Machine-learning estimates, not calculations

Ti(10$\bar{1}$0) on a CuS(0001) substrate was studied in ML-predicted r²SCAN+rVV10, where its work of separation (WoS) equals 4.54 J/m2.
In(101) on a SeO$_{2}$(100) substrate was studied in ML-predicted r²SCAN+rVV10 (remark: this method failed a lab check: work of separation), where its work of separation (WoS) equals 0.52 J/m2.
Within ML-predicted r²SCAN+rVV10, CuPd(110) on ReB$_{2}$(10$\bar{1}$0) (remark: this method has passed no lab check, and failed one on pairs that react) is found to have an interfacial cleavage energy of 4.27 J/m2.
tetragonal YSi$_{2}$(001) on a ZrTe$_{3}$(001) substrate was studied in ML-predicted r²SCAN+rVV10, where its work of separation (WoS) equals 0.54 J/m2.
Pna21 BiInO3(100) on F-43m CdS(110) was studied in ML-predicted r²SCAN+rVV10, where its work of separation (WoS) equals 1.01 J/m2.
Within ML-predicted r²SCAN+rVV10, Cu$_{6}$Sn$_{5}$(001) on a TbMg(110) substrate is found to have a work of separation (WoS) of 2.23 J/m2.
F-43m GaSb(110) on Im-3 CoSb3(110) was studied in ML-predicted r²SCAN+rVV10, where its work of separation (WoS) equals 1.25 J/m2.
Within ML-predicted r²SCAN+rVV10, Sb(0001) on LiCl(110) (rock salt structure) (remark: this method failed a lab check: a work of adhesion's change between two substrates) is found to have an interfacial cleavage energy of 0.24 J/m2.
Within ML-predicted r²SCAN+rVV10, ScGe$_{2}$(010) on a ZrSe$_{3}$(001) substrate (remark: this method failed a lab check: work of separation) is found to have a work of separation (WoS) of 1.85 J/m2.
Within ML-predicted r²SCAN+rVV10, Al(111) on a Ni$_{3}$Ge(111) substrate is found to have a work of separation (WoS) of 3.31 J/m2.
Within ML-predicted r²SCAN+rVV10, Al(111) on SrF$_{2}$(111) (remark: this method failed a lab check: a work of adhesion's change between two substrates) is found to have an interfacial cleavage energy of 0.43 J/m2.
Pt(111) on Ta-terminated tungsten carbide-type TaN(0001) was studied in ML-predicted r²SCAN+rVV10 (remark: this method has passed no lab check, and failed one on pairs that react), where its interfacial cleavage energy equals 6.36 J/m2.